These calculated values have been blurred a little, so none is exact

According to approximate HSE06, the Al_Zr-Ga_Hf pair in Hf0.5Zr0.5O2 in hafnia's polar orthorhombic form, with Hf and Zr in alternate (001) planes (remark: some electrons of Al_Zr–Ga_Hf(-4) may be the host's own; the host may rearrange around Al_Zr–Ga_Hf(-4)) has a transition level above valence band (-2/-4) of 5.37 eV.

According to approximate HSE06, Ga on the Al sublattice and one Ge atom in place of a host Al atom side by side in alpha-Al2O3 (R-3c) has a binding energy of the +1 complex of -0.18 eV.

At the approximate HSE06 level, an O interstitial in β-Ga2O3 shows a transition level for +1/0 relative to the VBM of 1.39 eV.

At the approximate HSE06 level, C on O's site next to Zr on Si's site in α-quartz SiO2 (P3221) (remark: C_O–Zr_Si(+2) may not be converged; the host may rearrange around C_O–Zr_Si(+1)) shows a (+2/+1) level measured from the valence band maximum of 2.1 eV.

According to approximate HSE06, interstitial nitrogen beside a fluorine atom occupying an oxygen site in monoclinic HfO2 (remark: F_O–N_i(-2) can rearrange into a lower defect; F_O–N_i can rearrange into a lower defect) has a thermodynamic 0/-2 level above the valence band of 2.86 eV.

At the approximate HSE06 level, a complex of C at an O site and Sc substituting for Zr in monoclinic ZrO2 (remark: C_O–Sc_Zr(+3) has rearranged away from the named sites) shows a transition level for +5/+3 relative to the VBM of 2.53 eV.

According to approximate HSE06, the Ga_Zn-V_O pair in crystalline InGaZnO4, with Ga and Zn ordered in rows has a binding energy evaluated at mid-gap of -0.84 eV.

According to approximate HSE06, Mg at a Ga site next to a Te atom occupying an As site in zinc-blende GaAs has a binding energy (positive if they attract) (Mg_Ga(-1) + Te_As(+1) → Mg_Ga–Te_As(0)) of 0.33 eV.

According to approximate HSE06, F substituting for N and B on the Ga sublattice on neighbouring sites in wurtzite GaN (P63mc) has a binding energy (Fermi level at the conduction band's bottom) of 1.16 eV.

According to approximate r2SCAN, the 0 state of the interstitial Ni atom in SiC (F-43m) (3C) has a kinetic barrier to long-range diffusion (in all three dimensions) of 2.2 eV.

According to approximate HSE06, a Cl atom occupying a Te site paired with a H interstitial in zinc-blende CdTe (F-43m) has a charge-conserving binding energy for Cl_Te(+1) + H_i(-1) → Cl_Te–H_i(0) of 1.47 eV.

At the approximate HSE06 level, a complex of Si on the B sublattice and Mg at a site normally held by B at nearest-neighbour separation in h-BN shows a +2/+1 level, VBM-referenced of 0.43 eV.

At the approximate HSE06 level, Mn atom at an interstitial site, q = +2 in Y2O3 (Ia-3) (bixbyite, unpaired electrons: 5) shows a kinetic barrier to long-range diffusion (in all three dimensions) of 0.74 eV.

According to approximate r2SCAN, Cl migration by the interstitial mechanism in ZrSiO4 (I41/amd) (zircon-type, charge -1) (remark: In r2SCAN a form with the displaced host atom further from the guest, or the host further rearranged, lies up to 0.5 eV below the lowest compact form) has a diffusion barrier (along [0 0 1]) of 0.17 eV.

According to approximate HSE06, diffusing As interstitials in charge state -1 in CaF2 (fluorite-type) has a migration enthalpy (within the (1 1 1) plane) of 0.33 eV.

According to approximate HSE06, the Ge_La-N_O complex in A-La2O3 (remark: the host may rearrange around Ge_La–N_O(-2)) has a stabilization energy of the pair in Ge_La(-1) + N_O(-1) → Ge_La–N_O(-2) of 0.57 eV.

At the approximate HSE06 level, hafnium replacing an indium atom paired with tungsten substituting for indium in bixbyite In2O3 (Ia-3) shows a complex binding energy, Hf_In(+1) + W_In(+3) + e⁻ → Hf_In–W_In(+3) of -0.46 eV.

At the approximate r2SCAN level, Ni migration by the interstitial mechanism in AlN (P63mc) (wurtzite, charge 0) shows a rate-limiting migration barrier (within the (0 0 1) plane) of 0.76 eV.

According to approximate HSE06, interstitial Mg diffusion in Si (Fd-3m) (diamond-cubic, charge +2) has an energy barrier for diffusion (excluding formation) (in all three dimensions) of 1.21 eV.

At the approximate HSE06 level, a vacancy on the La sublattice as a nearest neighbour of the Ca_La substitutional defect in rhombohedral LaAlO3 (remark: Ca_La–v_La(-4) may not be converged) shows a binding energy evaluated at mid-gap of -0.22 eV.